{"formula": "monoclinic ZnWO4(110)/cubic GeTe(110)", "xc": "ML-r²SCAN+rVV10 with HSE06 band edges", "VBM of the film relative to the substrate [eV]": -4.08}
{"formula": "AlO8RuSr4", "sg": "Cmmm, No. 65", "case": "(101)-oriented surface, from the bulk band edges", "xc": "ML-HSE06 hybrid DFT", "VBM depth below vacuum [eV]": 5.12}